Estimated by a model fitted to DFT

With ML-HSE06, we obtain for Sn on Al's site next to interstitial Na in zinc-blende AlAs (space group F-43m) a binding energy E_b (> 0 is attractive) for neutral pair from neutral constituents of 0.11 eV. Calculations on Mg on Hf's site next to Sb on Si's site in HfSiO4 (space group I41/amd) with surrogate HSE06 yield a binding energy E_b (> 0 is attractive) for n-type limit, E_F = E_c of -0.83 eV. Calculations on Ca on Ga's site next to Ge on In's site in InGaZnO4 (space group P2/m) (an ordered alloy) with ML-HSE06 yield a binding energy E_b (> 0 is attractive) for (Ca_Ga-Ge_In)^0 from Ca_Ga^- + Ge_In^+ of 0.49 eV. With estimated HSE06, we obtain for the (N_i + O_i) complex in germanium a binding energy E_b (> 0 is attractive) for (N_i-O_i)^+ from N_i^+ + O_i^0 of 1.35 eV. With ML-HSE06, we obtain for C on Si's site next to Re on Si's site in α-quartz SiO2 (space group P3221) a binding energy E_b (> 0 is attractive) for (C_Si-Re_Si)^3+ from C_Si^0 + Re_Si^3+ of 0.51 eV. Calculations on the (Mo_Zr + S_O) complex in baddeleyite (zirconium dioxide) with surrogate HSE06 yield a binding energy E_b (> 0 is attractive) for neutral pair from neutral constituents of 0.42 eV. With ML-HSE06, we obtain for Be on C's site next to Be on C's site in C (space group Fd-3m) a binding energy E_b (> 0 is attractive) for (Be_C-Be_C)^- from Be_C^- + Be_C^0 of 3.39 eV. Calculations on the (F_O + Re_Hf) complex in polar orthorhombic hafnia (space group Pca21) with ML-predicted HSE06 yield a binding energy E_b (> 0 is attractive) for (F_O-Re_Hf)^4- from F_O^- + Re_Hf^3- of 1.09 eV. With estimated HSE06, we obtain for the (Ga_Al + Te_O) complex in alpha-aluminum oxide a binding energy E_b (> 0 is attractive) for (Ga_Al-Te_O)^+ from Ga_Al^0 + Te_O^+ of 0.4 eV. With ML-predicted HSE06, we obtain for interstitial N next to interstitial Na in diamond cubic Si (space group Fd-3m) a binding energy E_b (> 0 is attractive) for (N_i-Na_i)^+ from N_i^0 + Na_i^+ of 0.6 eV. Calculations on interstitial K next to interstitial O in 4H-SiC (space group P63mc) with surrogate HSE06 yield a binding energy E_b (> 0 is attractive) for neutral pair from neutral constituents of 0.73 eV. Calculations on the (Mn_Ga + O_i) complex in gallium(III) arsenide with surrogate HSE06 yield a binding energy E_b (> 0 is attractive) for (Mn_Ga-O_i)^- from Mn_Ga^- + O_i^0 of 0.21 eV.